Values estimated by a neural network (not calculations)

Compound, Space group, System, Theory, Nitrogen adsorption energy calculated with the RPBE functional [eV]
SrCoSi, P-62m, (21-31) surface, ML-RPBE, -0.88